Q: What does ML-DFT (r2SCAN) give for IrMnSrAs<sub>2</sub> [I-4m2, no. 119]?
A: The plasma frequency is 2.35 eV.